## Zr (space group P6/mmm), dilute Sb impurity
ML-r2SCAN meta-GGA results
enthalpy of dissolution of the solute from its elemental form: -1.50 eV

## Fe2LiNaF8 (space group Cmcm)
ML-r2SCAN meta-GGA results
enthalpy of formation: -2.80 eV per atom

## (130) ZnGeSe2 surface (space group C2221), from the bulk band edges
ML-r2SCAN meta-GGA results
ionization potential: 5.31 eV

## Pd5Sr6O15 (space group C2), Cl substitutional on O
ML-HSE06 hybrid DFT results
remark: further charges may be stable
E(+1/0) - E_VBM: 1.29 eV

## (001) WS4 surface (space group C2), from the bulk band edges
ML-r²SCAN+rVV10 results
ionization potential: 5.21 eV

## InCuSi2As4 (space group I-4), temperature: 300
ML-r2SCAN meta-GGA results
r2SCAN-BTE orientationally averaged lattice thermal conductivity at room temperature in the isotopically pure limit: 16.0 W/mK

## tetragonal BaTiO3(100)/cubic Bi2Sn2O7(110) stack
ML-r²SCAN+rVV10 with HSE06 band edges results
valence band offset of the film with respect to the substrate: 0.11 eV

## (001) CuSb2As surface (space group P4mm)
an ML model of the study of adsorption in HSE06 (starting from r²SCAN's structures) results
ΔE_F* (HSE06): 0.16 eV